Estimates, from a fitted model

For each compound: ML-estimated enthalpy of formation [eV/atom]; ML-estimated melting temperature T_m [kelvin]; ML-estimated modulus of compression [GPa]; ML-estimated volume per atom [Å³/atom]; ML-estimated highest Γ-point phonon frequency [cm-1]
Fd-3m Cu0.92Co1.863Cr0.207S4: -0.53, 1273, 111, 15.42, 411
O7SbGd3: -3.24, 2284, 155, 13.53, 772
CdCo3O4: -1.26, 1633, 158, 10.66, 516
Rb2CuO2: -1.23, 1064, 36.1, 20.8, 611
Cd3H8C2S3O19: -1.38, 757, 37.4, 10.68, 2940
Y5Zr24: -0.06, 1770, 77, 24.6, 176
AgW: 0.34, 1830, 194, 16.39, 210
B3SbO6: -2.30, 719, 32.5, 11.67, 1516